Machine-learning estimates, not calculations

Y2O3 (space group Ia-3), Cl migration by the interstitial mechanism, bixbyite, charge -1; ML-r2SCAN; migration barrier 1.62 eV
α-quartz germanium oxide, migration of the tellurium interstitial, q = -2; estimated r2SCAN; migration barrier 0.59 eV
zinc blende cadmium telluride, migration of the manganese interstitial, q = 0; ML-HSE06; migration barrier 0.46 eV
bixbyite indium sesquioxide, migration of the carbon interstitial, q = +4; ML-predicted r2SCAN; migration barrier 1.66 eV
zinc blende boron arsenide, diffusion of the La$_\text{B}$-Va$_\text{B}$ complex, q = -3; ML-estimated r2SCAN; migration barrier 3.79 eV